Estimates for ideal, clean interfaces

With ML-predicted r²SCAN+rVV10, we obtain for Ti5Si4(001)/ScRh3(111) a W_sep of 4.28 J m-2.
With ML-predicted r²SCAN+rVV10, we obtain for MgAl2C2(0001)/ZrSiO4(100) a W_sep of 1.36 J m-2.
Calculations on HfMo2(110)/PdS(110) with ML-predicted r²SCAN+rVV10 (remark: this method failed a lab check: work of separation) yield a W_sep of 4.05 J m-2.
Calculations on PtCoO2(0001)/Gd2BiO2(101) with ML-predicted r²SCAN+rVV10 yield a W_sep of 3.76 J m-2.
With ML-predicted r²SCAN+rVV10, we obtain for ErMg(111)/YbPd(110) a W_sep of 2.28 J m-2.
Calculations on the Ir(001)/N-terminated TaN(0001) (tungsten carbide structure) interface with ML-predicted r²SCAN+rVV10 (remark: this method has passed no lab check, and failed one on pairs that react) yield a W_sep of 3.46 J m-2.
Calculations on CaAg(111)/As2SO6(001) with ML-predicted r²SCAN+rVV10 (remark: this method failed a lab check: work of separation) yield a W_sep of 1.04 J m-2.
With ML-predicted r²SCAN+rVV10, we obtain for Ba2ZnAs2(010)/monoclinic HfO2(11-1) a W_sep of 0.7 J m-2.
With ML-predicted r²SCAN+rVV10, we obtain for Ir(110)/CaO(100) (remark: this method failed a lab check: work of separation) a W_sep of 1.22 J m-2.
With ML-predicted r²SCAN+rVV10, we obtain for TaAs2(20-1)/Ca(111) a W_sep of 2.39 J m-2.
Calculations on CrB4(101)/Ag2O3(010) with ML-predicted r²SCAN+rVV10 (remark: this method failed a lab check: work of separation) yield a W_sep of 6.21 J m-2.
With ML-predicted r²SCAN+rVV10, we obtain for Hf2Si(101)/KLaO2(10-14) (remark: this method failed a lab check: work of separation) a W_sep of 1.02 J m-2.
Calculations on P63/mmc Os(10-11) on Fddd TiGe2(001) with ML-predicted r²SCAN+rVV10 yield a W_sep of 5.15 J m-2.
With ML-predicted r²SCAN+rVV10, we obtain for the Al(001)/BN(0001) (layered boron nitride structure) interface (remark: this method failed its lab check) a W_sep of 0.3 J m-2.
Calculations on RbAlF4(001)/BaGeF6(10-10) with ML-predicted r²SCAN+rVV10 yield a W_sep of 0.15 J m-2.
With ML-predicted r²SCAN+rVV10, we obtain for RhSi(100)/YSb(100) a W_sep of 1.57 J m-2.
Calculations on Pm(0001)/SrGa2Te4(010) with ML-predicted r²SCAN+rVV10 (remark: this method failed a lab check: work of separation) yield a W_sep of 1.45 J m-2.
Calculations on MnPt(001)/Ba3SnO(100) with ML-predicted r²SCAN+rVV10 yield a W_sep of 1.88 J m-2.
With ML-predicted r²SCAN+rVV10, we obtain for Ti2AlN(0001)/SrAgP(0001) (remark: this method failed a lab check: work of separation) a W_sep of 2.93 J m-2.
With ML-predicted r²SCAN+rVV10, we obtain for the RuAl(110)/Sr-terminated SrMoO3(001) (cubic perovskite type) interface (remark: this method has passed no lab check, and failed one on pairs that react) a W_sep of 1.21 J m-2.
Calculations on TiSb2(101)/YIr2(110) with ML-predicted r²SCAN+rVV10 yield a W_sep of 3.24 J m-2.
Calculations on ZrNi3(0001)/Ge2ON2(010) with ML-predicted r²SCAN+rVV10 (remark: this method failed a lab check: work of separation) yield a W_sep of 3.29 J m-2.
Calculations on LaH2(110)/CeO2(111) with ML-predicted r²SCAN+rVV10 (remark: this method failed a lab check: work of separation) yield a W_sep of 1.79 J m-2.
Calculations on F-43m CuI(110) on P-62m SrAs(10-10) with ML-predicted r²SCAN+rVV10 yield a W_sep of 0.82 J m-2.